Predictions of a model fitted to DFT for known or invented materials (not first-principles results)

Q: What does ML-r²SCAN give for Pd2NiAl (Fm-3m, cubic)?
A: The electrical resistivity at 300 K is 11.4 uOhm cm.